Estimated by a model fitted to DFT

film of cubic Fe3O4(100) on orthorhombic SrHfO3(010) by ML-estimated r²SCAN+rVV10 (remark: this method failed a lab check: work of separation) -> work of separation 2.2 J/m²
P6322 Ni3N(0001) on Fm-3m Co2FeAl(111) by ML-estimated r²SCAN+rVV10 -> work of separation 4.1 J/m²
Fm-3m TiC(100) on Pm-3m Ca3SnO(100) by ML-estimated r²SCAN+rVV10 (remark: this method failed a lab check: work of separation) -> work of separation 1 J/m²
film of cubic TiC(100) on trigonal HfS2(0001) by ML-estimated r²SCAN+rVV10 (remark: this method failed a lab check: work of separation) -> work of separation 0.6 J/m²
film of MAX-phase Zr2InN(0001) on hexagonal TiSe(10-10) by ML-estimated r²SCAN+rVV10 -> work of separation 2.5 J/m²
film of bct In(001) on B2 SmRh(100) by ML-estimated r²SCAN+rVV10 -> work of separation 2.9 J/m²
Fm-3m TiN(100) on F-43m CdS(110) by ML-estimated r²SCAN+rVV10 (remark: this method failed a lab check: work of separation) -> work of separation 0.7 J/m²
P4132 Mo3Al2C(110) on P63/mmc PtSn(10-10) by ML-estimated r²SCAN+rVV10 -> work of separation 2.8 J/m²